Neural-network predictions for materials that may not exist

Au₂BaS₄Sn (#20), substitutional Ni impurity at the Sn site (Ni_Sn); ML-r2SCAN+rVV10 with HSE06 band edges (remark: further charges may be stable); transition level above valence band (0/-1) 0.26 eV
As₄FeSi₄ (#1), substitutional Sn impurity at the As site (Sn_As); ML-r2SCAN with HSE06 band edges (remark: further charges may be stable); transition level above valence band (0/-1) 0.95 eV